Formula, Symmetry, System, Theory, Remark, Result
rhombohedral PdCoO2(01-15) deposited on cubic CaS(100), -, -, ML-r2SCAN+rVV10 with HSE06 band edges, this method failed a lab check, Φ_Bn 1.5 eV
NiSi2 contact to GaP(110), -, -, ML-r2SCAN meta-GGA, -, interfacial energy γ 0.9 J m-2
Pm-3m LaSn3(110) on P41212 MgAs4(100), -, -, ML-r2SCAN+rVV10, this method failed a lab check, interface separation energy 1.0 J m-2
MnSb on amorphous Al2O3 with 4.5 O/nm² between them, -, -, ML-r2SCAN meta-GGA, a learned potential made the glass; this method failed a lab check, EWF 5.2 eV
V9S16, "Pm, monoclinic", -, ML-HSE06 hybrid DFT, -, estimated energy gap 0.1 eV
Ag(111)/NbSi2(0001) (C40 structure) interface, -, -, ML-r2SCAN+rVV10, this method failed a lab check, work of interfacial separation per unit area 2.3 J m-2
(107) Co2Pd3 surface, "I4/mmm, tetragonal", -, ML-r2SCAN meta-GGA, -, work function φ 4.8 eV
AuAg2Zr, "Pmmn, orthorhombic", "neutral Ag monovacancy (V(Ag)), Ag-rich", ML-r2SCAN meta-GGA, -, ΔE_f 1.0 eV
Sn4NiLi4O12, "P21, monoclinic", O self-interstitial (O(i)), ML-r2SCAN with HSE06 band edges, further charges may be stable, (0/1-) level relative to the valence band maximum 2.3 eV
monolayer HfSe2 on Ti3C2Cl2, -, -, ML-r2SCAN+rVV10 with HSE06 band edges, this method failed a lab check, Φ_Bn 0.2 eV
"orthorhombic NaAlF4(010)/hexagonal Y5Ge3(0001), coincidence cell 2", -, -, ML-r2SCAN+rVV10, this method failed a lab check, interface separation energy 0.9 J m-2
Gd2LuTiO5N, Cmc21, "N and Gd on each other's sites, charge: 0", ML-r2SCAN meta-GGA, -, close anti-site pair energy 8.8 eV
Ca2MnIn4Si2Ru, "P3m1, trigonal", -, ML-r2SCAN meta-GGA, -, bulk modulus 66 GPa
Al3CuP2Te2, "P-4m2, tetragonal", "Cu–Al antisite pair, charge: 0", ML-r2SCAN meta-GGA, -, close anti-site pair energy 0.7 eV
"(Ag,P)O_x-inserted amorphous SiO2/HfO2 (inserted cations: 75% Ag, 25% P)", -, -, ML-r2SCAN meta-GGA, a learned potential made the glass; this method failed a lab check; the HfO2 is largely crystalline, Vth change -0.90 V
Ti3NiO8, "P1, triclinic", -, ML-r2SCAN+U, without LO-TO splitting, highest phonon wavenumber at q = 0 (without LO–TO splitting) 843 cm-1
ML SnO contacted by ZrC(100), -, -, ML-r2SCAN+rVV10 with HSE06 band edges, this method failed a lab check, Φ_Bn 1.8 eV
Y5Tl2N3, R-3m, (0001) surface, ML-r2SCAN meta-GGA, -, work function φ 4.2 eV
Se67Te17Si16 glass, -, -, ML-HSE06 hybrid DFT, a learned potential made the glass, estimated energy gap excluding band tails 2.1 eV
ordered Ba0.25Sr0.75O, "Cmmm, orthorhombic", "La-on-Sr substitution (La(Sr)), in the growth that favours it most", ML-r2SCAN with HSE06 band edges, further charges may be stable, midgap formation energy -1.7 eV
Os6O, "C2/c, monoclinic", -, ML-r2SCAN meta-GGA, -, bulk modulus 348 GPa
In4Se3S, Pmn21, (010) surface, an ML model of the study of adsorption in HSE06 (starting from r2SCAN's structures), -, hydrogen adsorption energy calculated with the HSE06 hybrid functional 0.6 eV
Cu2ZnSiS4, Pc, at 300 K, ML-r2SCAN meta-GGA, -, monoisotopic lattice thermal conductivity 6 W m⁻¹ K⁻¹
Fm-3m KF(100) on I-4 Cu2ZnGeTe4(001), -, -, ML-r2SCAN+rVV10 with HSE06 band edges, -, VBO (KF relative to Cu2ZnGeTe4) -4.5 eV